At the ML-r2SCAN level, melt-quenched amorphous Zr0.91Ta0.05Ge0.04O2.025 (remark: a learned potential made the glass) shows a dielectric constant κ (static) of 23.3.

According to ML-r²SCAN+rVV10, the (010) surface of Rb2Se4Zn3 (Ibam) has an E_surf of 0.41 J/m^2.

At the ML model of a dielectric-dependent hybrid + SOC level, a CaZrO3/K0.5Na0.5NbO3 heterostructure grown on PbSnO3(001) (remark: this method failed a lab check) shows a valence-band offset (CaZrO3 minus K0.5Na0.5NbO3) of -0.69 eV.

According to ML-r2SCAN, Nb3Tc deposited on amorphous HfSiO4 (remark: a learned potential made the glass) has a rigid work of separation of 2.03 J/m^2.

According to ML-r2SCAN, Te and Sc on each other's sites in Sc2GeTe (P63/mmc) (charge: 0) has an energy cost of swapping two nearby atoms of 6.70 eV.

According to ML-r²SCAN+rVV10, rhombohedral GeTe(11-20)/cubic Xe(110) (remark: this method failed a lab check) has a work per unit area to separate the interface into two free surfaces of 0.16 J/m^2.

According to ML-r²SCAN+rVV10, TiSi2(010) [Cmcm]/trigonal AgScSe2(10-10) (remark: this method failed a lab check) has a work per unit area to separate the interface into two free surfaces of 1.66 J/m^2.

According to ML-HSE06 + SOC, an In0.1875Ga0.8125Sb/GaAs heterostructure grown on InP(001) (remark: this method failed a lab check) has a valence-band offset (In0.1875Ga0.8125Sb minus GaAs) of 0.75 eV.

At the ML-HSE06 + SOC level, an In0.3125Al0.125Ga0.5625As/Al0.6875Ga0.3125As0.625Sb0.375 heterostructure grown on InP(001) (remark: this method failed a lab check) shows a valence-band offset (In0.3125Al0.125Ga0.5625As minus Al0.6875Ga0.3125As0.625Sb0.375) of -0.04 eV.

At the ML-HSE06 level, GeI12InPb2Rb5 (P1) shows a predicted VBM–CBM gap of 2.32 eV.

At the ML-r2SCAN level, the (110) surface of AsO5Ta (C222) shows a valence band maximum below the vacuum level of 8.59 eV.

According to ML-r²SCAN+rVV10, cubic GaAs(110)/tetragonal AgLaOS(102) (remark: this method failed a lab check) has a work per unit area to separate the interface into two free surfaces of 0.79 J/m^2.

According to ML-DD-RSH-CAM, the S vacancy (VS) in ordered ThSe0.5S1.5 (C2/m) (remark: further charges may be stable) has a trap level E_t − E_v (+/0) of 2.56 eV.

At the ML-r2SCAN level, LuV on amorphous SiO2 (remark: a learned potential made the glass; this method failed a lab check) shows an effective work function (EWF) of 3.24 eV.

At the ML-r2SCAN level, CaAg2GeS4 (I222) shows an isotropic average of the lattice thermal conductivity tensor at 300 K without isotopic disorder (phonon Boltzmann equation, r2SCAN meta-GGA) of 0.61 W/(m K).

According to ML-r2SCAN, FrRb3Au4 (R-3m) (temperature: 300) has an isotropic average of the lattice thermal conductivity tensor at 300 K without isotopic disorder (phonon Boltzmann equation, r2SCAN meta-GGA) of 0.39 W/(m K).

At the ML-r2SCAN level, Si15Ni5Ge4Rh12 (P63mc) shows a bulk modulus K of 192 GPa.

According to ML-r²SCAN+U, CaLiNaO4Ti (P2_1/c) has a bulk modulus K of 68 GPa.

At the ML-r²SCAN with HSE06 band edges level, interstitial Sr in SrY2O4 (Pnma) (in the growth that favours it most) (remark: further charges may be stable) shows a formation energy ΔE_f with the Fermi level at the center of the bandgap of 3.27 eV.

According to ML-r2SCAN, Nb9O32Ru7 (Fmm2) has a shear modulus of 96 GPa.

According to ML-r2SCAN, crystalline HfTiC2 on amorphous ZrO2 (remark: a learned potential made the glass; this method failed a lab check) has an effective work function (EWF) of 4.59 eV.

At the ML-r2SCAN level, the Ni4B3/Si(111) interface shows an areal energy density of the interface of 0.48 J/m^2.

At the ML-HSE06 level, the (0001) surface of Ba4Bi2S7 (R-3m) (from the bulk band edges) shows a valence band maximum below the vacuum level of 5.50 eV.

At the ML-r2SCAN level, Zr3N2Ga (P-3m1) shows a bulk modulus K of 179 GPa.